- cobalt diselenide (CoSe2) in P-421m, tetragonal: ML-DFT (r2SCAN) bulk modulus 69 GPa